Estimates, from a fitted model

# ML-estimated Debye θ [K]; ML-estimated thermal conductivity [W/(m K)]; ML-estimated formation enthalpy per atom [eV/atom]; ML-estimated volume per atom V₀ [Å³ per atom]; ML-estimated melting temperature [kelvins]
NbNi$_{0.8}$SiPt$_{0.2}$: 434 7.8 -0.72 13.85 1973
Sn$_{0.7}$NiCu$_{0.3}$: 315 43.9 -0.23 14.75 1197
Mn$_3$Sr$_2$P$_2$O$_2$: 309 2.89 -1.68 16.73 1614
Mn$_{0.703}$Fe$_{0.0494}$Ti$_{0.1976}$Cu$_{0.05}$: 450 6.2 -0.18 13.18 1478
Ti$_{0.58}$Zr$_{0.42}$: 308 16.3 -0.04 20.0 1671
Eu0.54Co4Sb10.2As1.8: 293 3.68 -0.26 21.9 1129
Sr$_2$Ca$_3$As$_4$: 273 1.68 -1.26 27.2 1747
Au$_2$O: 99.1 3.76 -0.01 17.88 1071
Cs$_2$GeAs$_2$: 137 0.98 -0.51 36.5 948
VB2Os2: 469 22.4 -0.41 10.54 2282
SiB$_2$Pd$_5$: 295 22.3 -0.44 12.38 1389
Ce6CoIr9: 180 2.56 -0.71 18.77 1708
Sn4Bi2S [Fd-3m]: 142 7.0 -0.15 29.3 610
NaCu$_2$P$_2$: 335 42.8 -0.35 15.68 1146
In$_2$Pd: 224 95 -0.48 20.9 1073
PrAgSe$_2$: 212 0.91 -1.41 25.2 1478
GdNi$_2$P$_{1.19}$Ge$_{0.81}$: 350 19.2 -0.92 14.90 1674
YbGaPd: 207 23.4 -0.83 19.48 1247
Te$_2$Pd$_3$Si$_2$: 204 12.0 -0.44 19.57 1034
Cu$_2$GeTeO$_2$: 249 1.65 -0.81 16.54 980
Ba$_4$As$_3$: 178 0.78 -1.27 35.0 1597
N$_2$FeBa: 341 6.0 -0.59 16.08 1451
Sn$_{0.3}$Pd$_{0.7}$: 250 27.9 -0.57 16.36 1408
NaGd(WO$_4$)$_2$: 326 2.93 -2.68 12.81 1499
Mn$_2$AlSbO$_6$: 577 4.37 -2.30 10.54 1841
BiTlPd: 142 14.3 -0.24 23.3 739
Cs$_3$Co$_2$BiO$_6$: 208 1.31 -1.47 20.3 1210
Sm$_2$Bi: 188 5.01 -0.85 30.4 1921
HoCuSb: 288 8.6 -0.75 21.5 1699
Cs$_2$Sn$_2$H$_3$I$_3$Cl$_6$: 119 0.412 -1.08 31.0 451
La$_6$MgSb$_{15}$: 215 6.4 -0.84 29.4 1376
LuTiZr: 235 12.9 -0.07 23.2 1648